Estimates, from a fitted model

Columns: ML-estimated total thermal conductivity [W m⁻¹ K⁻¹]; ML-estimated Debye temperature [K]
Al₂Si₂O₇ | 9.7 805
Sc0.03Al0.97N | 34.5 926
HoSbPd | 2.68 269
Ag₂SnP₂ | 9.1 215
As₂PtS₆ | 8.9 241
Ag8SiSe6 | 0.247 151
SrFe₁.₉₂Rh₀.₀₈As₂Ge₀.₀₁₅ | 2.39 264
Te₃CoSn | 1.26 179
La₄ReCd | 0.73 161
MgSnP₂ | 7.8 346
GaCO₃ (R3̄c) | 5.6 580
RbSn1.84Pb0.16Cl5 | 0.482 160
Ag2MgGeS4 (I-4) | 0.72 244
BrCl5 | 0.97 142
Nb₀.₀₃Ta₀.₉₇Fe₁.₁₄Te₃ (P2₁/m) | 1.81 181
Tl₂Zn₃I₆Cl₂ | 0.433 115
Rb2Re3H3C3S4O6 | 1.68 195
Ge2Mn3Te6 | 1.60 156
Ti₁.₀₀₇O₁.₄Te₀.₆ | 4.39 311
Ca₁.₀₀₈Mg₀.₉₈₄Fe₀.₀₀₅Mn₀.₀₀₃C₁.₂Si₀.₈O₆ | 4.50 600
SrGaF5 | 2.06 342
Sm₃Fe₅O₁₂ | 4.81 500
CoGe₂ (cobalt digermanide) | 33.5 397
Rb₄PbI₆ | 0.377 103